orthorhombic HgZn3Te4 (Pmn2_1, no. 31), lithium on the mercury site; ML-DFT-HSE06 (remark: further charges may be stable); transition level above valence band (0/-1) 0.04 eV
tetragonal Ag2InAlSe4 (I-4, no. 82), gold on the indium site; ML-r2SCAN+rVV10 with HSE06 band edges (remark: further charges may be stable); transition level above valence band (0/-1) 0.74 eV